Estimates for ideal, clean interfaces

According to ML-estimated r2SCAN+rVV10, a film of P6$_3$/mmc AuSn(0001) on Cmcm KCuO$_2$(010) (remark: this method failed a lab check: work of separation) has a separation work of 0.3 J/m².
According to ML-estimated r2SCAN+rVV10, Fm-3m Co2FeAl(111) on Im-3m Nb(100) has a separation work of 5 J/m².